These calculated values have been blurred a little, so none is exact

[approximate HSE06] HfO2 (space group Pca21), Ti substituting for Hf paired with Sc occupying one Hf site at nearest-neighbour distance: transition level above valence band (-1/-2) = 3.89 eV